Machine-learning estimates for possibly hypothetical materials

- interface of InxAl1−xAs (x = 0.0625) with InxGa1−xAs (x = 0.875) grown on GaAs(001): ML-HSE06 + spin-orbit coupling (remark: this method failed a lab check) conduction band offset ΔE_c (positive if lower in In0.0625Al0.9375As) -0.74 eV
- interface of InxGa1−xAs (x = 0.625) with InxAl1−xP (x = 0.375) grown on InAs(110): ML-HSE06 + spin-orbit coupling (remark: this method failed a lab check) conduction band offset ΔE_c (positive if lower in In0.625Ga0.375As) 0.67 eV
- interface of ZnxCd1−xSe (x = 0.5625) with ZnSe1−xTex (x = 0.4375) grown on InP(001): ML-HSE06 + spin-orbit coupling (remark: this method failed a lab check) conduction band offset ΔE_c (positive if lower in Zn0.5625Cd0.4375Se) 0.64 eV
- GaP/GaAs0.0625P0.9375 on GaAs(001): ML-HSE06 + spin-orbit coupling (remark: this method failed a lab check) conduction band offset ΔE_c (positive if lower in GaP) 0.03 eV
- interface of InxAl1−xP (x = 0.25) with GaAs grown on Al0.375Ga0.625P(001): ML-HSE06 + spin-orbit coupling (remark: this method failed a lab check) conduction band offset ΔE_c (positive if lower in In0.25Al0.75P) 0.40 eV
- AlAs0.875Sb0.125/In0.375Al0.5Ga0.125P on GaAs(001): ML-HSE06 + spin-orbit coupling (remark: this method failed a lab check) conduction band offset ΔE_c (positive if lower in AlAs0.875Sb0.125) 0.01 eV
- interface of InAs with MgSe1−xSx (x = 0.375) grown on GaSb(110): ML-HSE06 + spin-orbit coupling (remark: this method failed a lab check) conduction band offset ΔE_c (positive if lower in InAs) 1.16 eV
- interface of AlP with Al0.4375Ga0.5625As0.5P0.5 grown on InP(001): ML-HSE06 + spin-orbit coupling (remark: this method failed a lab check) conduction band offset ΔE_c (positive if lower in AlP) 0.30 eV
- interface of InxGa1−xP (x = 0.9375) with GaAs1−xSbx (x = 0.5) grown on InP(001): ML-HSE06 + spin-orbit coupling (remark: this method failed a lab check) conduction band offset ΔE_c (positive if lower in In0.9375Ga0.0625P) 0.16 eV
- In0.375Ga0.625As0.5625Sb0.4375/In0.625Al0.375As0.875Sb0.125 on GaAs(001): ML-HSE06 + spin-orbit coupling (remark: this method failed a lab check) conduction band offset ΔE_c (positive if lower in In0.375Ga0.625As0.5625Sb0.4375) 0.00 eV
- interface of InxAl1−xAs (x = 0.125) with AlP1−xSbx (x = 0.625) grown on GaAs(001): ML-HSE06 + spin-orbit coupling (remark: this method failed a lab check) conduction band offset ΔE_c (positive if lower in In0.125Al0.875As) -0.17 eV
- interface of In0.375Al0.1875Ga0.4375As with In0.0625Al0.9375As0.5625Sb0.4375 grown on In0.875Al0.125As(001): ML-HSE06 + spin-orbit coupling (remark: this method failed a lab check) conduction band offset ΔE_c (positive if lower in In0.375Al0.1875Ga0.4375As) 0.74 eV